Estimates from a network trained on simulations for real and hypothetical materials.

Fm-3m TbN(100) on Fm-3m MnSe(100); ML-r2SCAN+rVV10 (remark: this method failed a lab check); work of separation: 1.05 J/m²
Fm-3m Co2FeAl(111) on Pnma SrTa2O6(100); ML-r2SCAN+rVV10 (remark: this method failed a lab check); work of separation: 1.33 J/m²
FeAl6(100) [Cmcm] on a BN(110) [F-43m] substrate; ML-r2SCAN+rVV10 (remark: this method failed a lab check); work of separation: 1.20 J/m²
Fd-3m ZrW2(110) on Fm-3m Cu(111), fit 2; ML-r2SCAN+rVV10 (remark: this method failed a lab check); work of separation: 3.89 J/m²
Cu3Au(111) [Pm-3m] on a TbNiSb(110) [F-43m] substrate; ML-r2SCAN+rVV10 (remark: this method failed a lab check); work of separation: 2.35 J/m²
Ag3Sn(100) [Pmmn] on a SnSe(100) [Pnma] substrate; ML-r2SCAN+rVV10 (remark: this method failed a lab check); work of separation: 0.59 J/m²
P6/mmm LaZn5(10-10) on Pnma SrV2O6(001); ML-r2SCAN+rVV10 (remark: this method failed a lab check); work of separation: 1.75 J/m²
BaF2(110) [Fm-3m] on a Gd2Ti2O7(100) [Fd-3m] substrate; ML-r2SCAN+rVV10 (remark: this method failed a lab check); work of separation: 0.86 J/m²
PdSi(011) [Pnma] on a LiNbO3(11-20) [R3c] substrate; ML-r2SCAN+rVV10 (remark: this method failed a lab check); work of separation: 1.28 J/m²
SrPd2(110) [Fd-3m] on a MgO(100) [Fm-3m] substrate; ML-r2SCAN+rVV10 (remark: this method failed a lab check); work of separation: 0.87 J/m²
Gd2BiO2(001) [I4/mmm] on a WSe2(0001) [P63/mmc] substrate; ML-r2SCAN+rVV10 (remark: this method failed a lab check); work of separation: 1.21 J/m²
MgCl2(0001) [P-3m1] on a Li3Sb(100) [Fm-3m] substrate; ML-r2SCAN+rVV10 (remark: this method failed a lab check); work of separation: 0.19 J/m²
SrHg(110) [Pm-3m] on a Tl2PtCl6(110) [Fm-3m] substrate, coincidence cell 3; ML-r2SCAN+rVV10 (remark: this method failed a lab check); work of separation: 1.65 J/m²
Y2O3(110) [Ia-3] on a Cu3TaS4(110) [P-43m] substrate; ML-r2SCAN+rVV10 (remark: this method failed a lab check); work of separation: 1.04 J/m²
P6/mmm LaCu2(0001) on Pnnm PtGe2(110); ML-r2SCAN+rVV10 (remark: this method failed a lab check); work of separation: 2.47 J/m²
Ca4P2O(101) [I4/mmm] on a CuGaSe2(101) [I-42d] substrate; ML-r2SCAN+rVV10 (remark: this method failed a lab check); work of separation: 1.16 J/m²
SrCaSn(001) [Pnma] on a SiC(110) [F-43m] substrate; ML-r2SCAN+rVV10 (remark: this method failed a lab check); work of separation: 1.80 J/m²
AlP(100) [F-43m] on a BaAl2O4(0001) [P6322] substrate; ML-r2SCAN+rVV10 (remark: this method failed a lab check); work of separation: 2.02 J/m²
F-43m InP(110) on I4/mmm SrO2(001); ML-r2SCAN+rVV10 (remark: this method failed a lab check); work of separation: 0.59 J/m²
Fm-3m Li2Te(111) on Pnnm PtGe2(010); ML-r2SCAN+rVV10 (remark: this method failed a lab check); work of separation: 0.70 J/m²
Zr3AlN(001) [Cmcm] on a Mo2C(101) [Pbcn] substrate; ML-r2SCAN+rVV10 (remark: this method failed a lab check); work of separation: 4.16 J/m²
Cr2AlC(0001) [P63/mmc] on a BeSe(110) [F-43m] substrate; ML-r2SCAN+rVV10 (remark: this method failed a lab check); work of separation: 2.09 J/m²
SrTe(100) [Fm-3m] on a BaAgP(10-10) [P63/mmc] substrate; ML-r2SCAN+rVV10 (remark: this method failed a lab check); work of separation: 0.59 J/m²
Co2Si(001) [Pnma] on a Pm(0001) [P63/mmc] substrate; ML-r2SCAN+rVV10 (remark: this method failed a lab check); work of separation: 3.57 J/m²
Cmc21 Si2N2O(010) on Fm-3m GeTe(100); ML-r2SCAN+rVV10 (remark: this method failed a lab check); work of separation: 1.16 J/m²
Fm-3m VN(100) on I-43d Sc4C3(100); ML-r2SCAN+rVV10 (remark: this method failed a lab check); work of separation: 2.16 J/m²
Ca2Si(011) [Pnma] on a SrCuAs(0001) [P63/mmc] substrate, coincidence cell 2; ML-r2SCAN+rVV10 (remark: this method failed a lab check); work of separation: 1.38 J/m²
Pm-3m VIr3(111) on I4/mmm SnF4(001); ML-r2SCAN+rVV10 (remark: this method failed a lab check); work of separation: 0.72 J/m²
BeO(11-20) [P63mc] on a SiS2(100) [Ibam] substrate, coincidence cell 3; ML-r2SCAN+rVV10 (remark: this method failed a lab check); work of separation: 0.22 J/m²
Nb3Au(110) [Pm-3n] on a VTc(100) [Pm-3m] substrate; ML-r2SCAN+rVV10 (remark: this method failed a lab check); work of separation: 5.69 J/m²
NbP(101) [I41md] on a ZnSnAs2(110) [I-42d] substrate; ML-r2SCAN+rVV10 (remark: this method failed a lab check); work of separation: 1.83 J/m²
MnSe(100) [Fm-3m] on an InP(110) [F-43m] substrate; ML-r2SCAN+rVV10 (remark: this method failed a lab check); work of separation: 0.65 J/m²